A fitted model's guesses for known or invented materials (not calculations).

ML-r2SCAN+U+rVV10 and HSE06 run on rhombohedral HgCl2 (space group R-3m) finished: high-frequency dielectric constant ε_∞ = 3.67
ML-r2SCAN+rVV10 run on rhombohedral BaSrPdIn (space group R3m) finished: estimated E_g = 0.00 eV
ML-r2SCAN+rVV10 run on monoclinic Li2HfTe3 (space group C2/m) finished: CBM effective mass = 0.54 mₑ
ML-DFT (r2SCAN) run on BaCaN (space group R3m), neutral N vacancy, N-rich finished: formation energy E_f = 2.42 eV
ML-r2SCAN+rVV10 run on amorphous In23Se51Mg26 (remark: a learned potential made the glass) finished: formation energy = -0.90 eV/atom
ML-r2SCAN+rVV10 with HSE06 band edges run on chalcopyrite AgGaTe2(101)/cubic ZnSe(110) interface finished: valence-band edge of AgGaTe2 above that of ZnSe = 0.82 eV
ML-DFT (r2SCAN) run on orthorhombic ScCoSi2(021) slab (space group Cmcm) finished: surface energy σ = 1.69 J/m²
ML-RPBE run on orthorhombic YNi2Cu6Au4(001) slab (space group Immm) finished: RPBE adsorption energy of CO = -1.07 eV
ML-DFT (r2SCAN) run on orthorhombic Cd2Sb3P (space group Pna21) finished: estimated E_g = 0.79 eV
ML-r2SCAN+U+rVV10 run on monoclinic W6VCl17(100) slab (space group C2), from the bulk band edges finished: IP = 6.67 eV
ML-DFT (r2SCAN) run on orthorhombic Sr2Al2Ga2Te7Se (space group P212121) finished: isotropic average of the lattice thermal conductivity tensor at room temperature without isotopic disorder (phonon Boltzmann equation, r2SCAN meta-GGA) = 0.64 W/m·K
ML-DFT (r2SCAN) run on monoclinic Si3H14C3O9(010) slab (space group C2/c), from the bulk band edges finished: IP = 7.07 eV
ML-HSE06 + spin-orbit coupling run on junction between In0.25Al0.625Ga0.125N and AlGaN (Al fraction 0.8125) on GaN(10−10) (remark: this method failed a lab check) finished: conduction-band edge of Al0.8125Ga0.1875N above that of In0.25Al0.625Ga0.125N = 0.91 eV
ML-DFT (r2SCAN) run on tetragonal KAlO2 (space group I-42d), K–Al exchange defect, charge: 0 finished: close anti-site pair energy = 5.79 eV
ML-RPBE run on monoclinic V12Rh57Ir3Pt(001) slab (space group Cm) finished: C adsorption energy (RPBE) = 1.69 eV
ML-DFT (r2SCAN) run on tetragonal Ba2ZnHfSnO3 (space group P4/nmm) (remark: without LO-TO splitting) finished: highest phonon wavenumber at q = 0 (without LO–TO splitting) = 573 1/cm
ML-DFT (r2SCAN) run on rhombohedral YNb3O6 (space group R-3), Nb–Y exchange defect, charge: 0 finished: close anti-site pair energy = 2.63 eV
an ML model of a dielectric-dependent hybrid + spin-orbit coupling run on junction between Ba0.5Pb0.5Sn0.5Ti0.5O3 and SrZrO3 on Ba0.5Sr0.5Hf0.25Sn0.75O3(001) (remark: this method failed a lab check) finished: conduction-band edge of SrZrO3 above that of Ba0.5Pb0.5Sn0.5Ti0.5O3 = 1.22 eV
ML-r2SCAN+rVV10 run on orthorhombic La5Ge4(101) slab (space group Pnma) finished: electron work function = 3.14 eV
ML-DFT (r2SCAN) run on TiPt8–6H-SiC(0001) interface finished: γ_int = 0.03 J/m²
ML-r2SCAN with HSE06 band edges run on Zr3Au–AlN(10-10) interface (remark: this method failed a lab check) finished: n-type barrier height = 2.43 eV
ML-DFT (r2SCAN) run on hexagonal MnMg5 (space group P6/mmm) finished: electron-phonon resistivity at 300 K = 17.3 micro-ohm cm
ML-DFT (r2SCAN) run on triclinic MgBe7NiO9 (space group P1) finished: formation energy from the elements = -2.71 eV/atom
ML-r2SCAN with HSE06's shift run on amorphous Al50Fe50 oxide (remark: a learned potential made the glass; this method failed a lab check) finished: estimated Tauc bandgap E_g = 4.05 eV